Surrogate-model predictions

HfZrO4 in Pc, complex of a C_Hf substitution and a La atom occupying a Hf site, an ordered alloy / surrogate HSE06 / energy released by the reaction C_Hf(+1) + La_Hf(-1) → C_Hf–La_Hf(0): 1.01 eV
4H-SiC in P63mc, complex of beryllium in place of one carbon atom and scandium substituting for silicon / ML-estimated HSE06 / binding energy (Fermi level at mid-gap): 0.21 eV
monoclinic HfO2 in P21/c, substitutional B on the Hf sublattice next to substitutional Mo on the Hf sublattice / estimated HSE06 / binding energy (positive if they attract) (B_Hf(-1) + Mo_Hf(+2) → B_Hf–Mo_Hf(+1)): 1.07 eV
wurtzite AlN, Re atom occupying an Al site beside O replacing a N atom / surrogate HSE06 / stabilization energy of the pair in O_N(0) + Re_Al(-1) → O_N–Re_Al(-1): 1.65 eV
Si-I, Cl at an interstitial site with a single Pt atom replacing Si as its nearest neighbour / surrogate HSE06 / binding energy (positive if they attract) (Fermi level at the conduction band's bottom): 1.37 eV